Read every value below as a machine-learned estimate of what the stated method would give, not as a calculation or measurement. Some random noise has been added.

The estimated HSE06 value of the pair binding energy (energy of the isolated neutral defects minus that of the neutral pair) for a defect pair in Si with the F interstitial next to Ni on a host lattice site is about 1.1 eV.
Note that the estimated HSE06 binding energy (cost of moving the two defects far apart, all species neutral) for the Ga monovacancy adjacent to a single S interstitial in crystalline InGaZnO4, with Ga and Zn ordered in rows is 7.0 eV.
Entry for an interstitial Ti atom in the first coordination shell of an extra Nb atom between lattice sites in silicon (remark: all defects neutral): estimated HSE06 pairwise binding energy = 1.3 eV.
For the work of adhesion (energy per area to part the interface into relaxed surfaces, leaving the impurity where the energy is lower) for the Rh(111)/calcite-type CaCO3(10-14) interface with C at a coverage of 0.69 ML (remark: not checked against measurements), the estimated r2SCAN value is 0.0 J/m².
When substitutional O on the As site and Sc on the Ga sublattice in adjacent positions in the GaAs lattice is treated with estimated HSE06, the neutral complex binding energy is 1.74 eV.
For one B atom in place of a host Si atom where FeB4 (relaxed from COD 1512396) meets SiGe(001) (remark: an idealized interface), the dopant segregation energy expected from estimated r2SCAN is -0.5 eV.
The value we adopt for the estimated HSE06 neutral-pair binding energy of one H atom in place of a host O atom with Au on the Sc sublattice as its nearest neighbour in bixbyite Sc2O3 is about 1.17 eV.
Result for the S2V cluster in germanium, estimated HSE06 level, total complex binding energy (summed formation energies of the neutral constituents minus that of the neutral cluster): 4.28 eV.
In the case of B at an interstitial site at the boundary between Si(110) and a film of CoSi (remark: an idealized interface), the bulk-to-interface transfer energy (dopant energy at the best interface site minus that in the semiconductor) from estimated r2SCAN is -3.21 eV.
As for a substitutional Al atom at an interface site in the V5Si3/SiGe(001) stack (remark: an idealized interface), the best-site segregation energy with estimated r2SCAN comes out at about -0.41 eV.
